Machine-learning estimates.

We ran ML-r2SCAN on Li3Ti4MnO11 in P-1 and found that its electronic permittivity is 4.86.
When Ba2SiTe2Se2 in P21/m is calculated with ML-r2SCAN and r2SCAN+rVV10, the electronic permittivity is 5.75.
We ran ML-r2SCAN on LiCrTiO4 (lithium chromium titanate) in C2/m and found that its electronic permittivity by r2SCAN is 4.97.
When Li7Nd3Si2Hg2Se14 in P21 is calculated with ML-r2SCAN, the electronic permittivity by r2SCAN is 6.20.
We ran ML-HSE06 on Ca2GeB4F20 in I-4m2 and found that its electronic permittivity is 1.86.
We ran ML-r2SCAN and r2SCAN+rVV10 on Cs6H3ClF2 in C2/m and found that its electronic permittivity is 2.58.
We ran ML-HSE06 on Zn2SiO4 in I-42d and found that its electronic permittivity is 3.03.
We ran ML-HSE06 on SeH3LiO3 in Pna21 and found that its electronic permittivity is 2.53.
When C13H10BrN3O in P-1 is calculated with ML-r2SCAN, the electronic permittivity by r2SCAN is 3.15.
We ran ML-r2SCAN on Cd2Cu2Ge3I12 in P-1 and found that its electronic permittivity by r2SCAN is 6.17.
We ran ML-HSE06 on LuYO4 in Cm and found that its electronic permittivity is 3.67.
We ran ML-r2SCAN on Zn2YPrAs2O2 in P21/m and found that its electronic permittivity is 8.9.
When Sr3GeN3 in R-3 is calculated with ML-HSE06, the electronic permittivity is 5.99.
We ran ML-r2SCAN on Sc2O2Se in P-3m1 and found that its electronic permittivity is 6.48.
We ran ML-r2SCAN on Si3N4 in Cmmm and found that its electronic permittivity by r2SCAN is 4.67.
When ScO5P in P4/n is calculated with ML-HSE06, on the structure from r2SCAN+rVV10, the electronic permittivity is 3.03.
We ran ML-r2SCAN on Mn2As2O7 (manganese pyroarsenate) in C2/c and found that its electronic permittivity is 3.53.
When Sr2BeUO6 in P21/c is calculated with ML-HSE06, the electronic permittivity is 3.73.
When Mg2Pd3O8 in C2/m is calculated with ML-r2SCAN, the electronic permittivity by r2SCAN is 6.63.
We ran ML-r2SCAN and HSE06 on TiZn2F8 in C2/m and found that its electronic permittivity is 2.50.
When LaHgInS4 in P1 is calculated with ML-r2SCAN, the electronic permittivity by r2SCAN is 6.52.
When CoZrCs4Ge2O8 in P-1 is calculated with ML-HSE06, on the structure from r2SCAN+U, the electronic permittivity is 3.17.
We ran ML-r2SCAN on CeV3B4O12 in R32 and found that its electronic permittivity by r2SCAN is 4.43.
We ran ML-r2SCAN on MgP4O11 (magnesium ultraphosphate) in Cmce and found that its electronic permittivity is 2.34.
We ran ML-r2SCAN on Ag5CuAl2Se5S in C2 and found that its electronic permittivity is 7.51.
When In2Li2TeS3 in C2 is calculated with ML-r2SCAN, the electronic permittivity by r2SCAN is 5.19.
When GaNaS2 in I-42d is calculated with ML-r2SCAN, the electronic permittivity by r2SCAN is 4.26.
When ZrInF5 in P21/c is calculated with ML-r2SCAN, the electronic permittivity is 3.13.
We ran ML-HSE06 on ScNbO4 (scandium niobate) in C2/m and found that its electronic permittivity is 4.01.
We ran ML-HSE06 on Nb4ZrSr8O20 in P-3m1 and found that its electronic permittivity is 4.02.
When Sr3Si6O9N4 in P3 is calculated with ML-HSE06, the electronic permittivity is 2.91.
We ran ML-HSE06 on CoNi2O10P2 in P21/c and found that its electronic permittivity is 5.89.